Machine-learning estimates, not calculations

estimated HSE06 gives the Sn_Hf substitutional defect directly beside an extra Mn atom between lattice sites in monoclinic HfO2 (remark: shallow levels aren't counted) a E(+1/0) − E_VBM of 3.42 eV. surrogate HSE06 predicts that the Na_i defect with a single Zr atom replacing La as its nearest neighbour in A-La2O3 has a defect-pair binding energy for Zr_La(+1) + Na_i(+1) → Zr_La–Na_i(+2) of 0.28 eV. surrogate HSE06 gives B on the Zr site paired with interstitial C in HfZrO4 (Pc) (an ordered alloy) (remark: shallow levels aren't counted) a transition level for +4/+3 relative to the VBM of 0.17 eV. ML-estimated HSE06 gives I replacing a N atom paired with substitutional Sr on the Si sublattice in β-Si3N4 an association energy for I_N(0) + Sr_Si(-2) → I_N–Sr_Si(-2) of 1.24 eV. ML-estimated r2SCAN gives interstitial C atoms carrying total charge +2 in Al2O3 (corundum) a migration barrier of 3.14 eV. estimated HSE06 predicts that the Y-on-Si substitution as a nearest neighbour of Sb substituting for Hf in HfSiO4 (I41/amd) has a binding energy in the neutral charge state of 4.42 eV. ML-estimated HSE06 predicts that the P_O-Sb_Sn pair in rutile SnO2 (P42/mnm) has a binding energy (positive if they attract) (P_O(0) + Sb_Sn(+1) → P_O–Sb_Sn(+1)) of 0.28 eV. surrogate HSE06 gives Sc in place of one Al atom paired with interstitial Be in w-AlN a binding energy (positive if they attract) (Fermi level at the conduction band's bottom) of 0.51 eV. ML-HSE06 gives interstitial Sb atoms [0] in bulk 2H-WSe2 an energy barrier for diffusion (excluding formation) of 1.07 eV. ML-HSE06 predicts that P occupying one C site next to W at a site normally held by C in 4H-SiC has a binding energy of the 0 complex of 0.13 eV. surrogate HSE06 gives the Mg_Ce-Li_i pair in ceria (CeO2) (Fm-3m) a binding energy (positive if they attract) (Fermi level at mid-gap) of 0.92 eV. surrogate HSE06 predicts that the Sn_Si-Ti_Si complex in Si-I has a fixed-charge binding energy for Sn_Si(0) + Ti_Si(0) → Sn_Si–Ti_Si(0) of 0.08 eV.